1. Ta₂C(011̄1) deposited on InI(010): ML-r2SCAN+rVV10 with HSE06 band edges (remark: this method failed a lab check) Schottky barrier height for electrons 0.47 eV